Calculated results with some random noise added

formula	space group	system	method	remark	result
monoclinic ZrO₂	P2₁/c	Ta_Zr-Mg_Zr associate	approximate HSE	-	association energy for neutral defects (> 0 is attractive) 3.1 eV
wurtzite GaN	-	P_N-In_Ga associate	approximate HSE	-	association energy for Fermi level at the conduction band minimum (> 0 is attractive) -0.48 eV
monoclinic HfO₂	-	Sr_Hf-Nb_Hf associate	approximate HSE	the host may rearrange around Nb_Hf–Sr_Hf(+1); the host may rearrange around Sr_Hf(0)	association energy for (Nb_Hf–Sr_Hf)⁺¹ from Nb_Hf⁺¹ + Sr_Hf⁰ (> 0 is attractive) 0.16 eV
4H-SiC	-	O_C-Al_Si associate	approximate HSE	-	association energy for (Al_Si–O_C)⁻¹ from Al_Si⁻¹ + O_C⁰ (> 0 is attractive) 0.57 eV
diamond cubic Si	Fd-3m	S on Si's site next to Se on Si's site	approximate HSE	-	charge-state transition level (+1/0) referenced to the VBM 1.21 eV
h-BN	P63/mmc	N on B's site next to Si on B's site	approximate HSE	the host may rearrange around N_B–Si_B(0)	association energy for neutral defects (> 0 is attractive) 0.96 eV
ordered Hf₀.₅Zr₀.₅O₂	Pc	Va_O-Mg_Hf associate, ordered alloy phase	approximate HSE	-	charge-state transition level (-2/-4) referenced to the VBM 5.17 eV
β-Ga₂O₃	-	N_O-In_Ga associate	approximate HSE	In_Ga–N_O(+4) can rearrange into a lower defect; In_Ga–N_O(+4) has rearranged away from the named sites; In_Ga–N_O(+4) may not be converged; the host may rearrange around In_Ga–N_O(+4)	charge-state transition level (+4/+1) referenced to the VBM 0.73 eV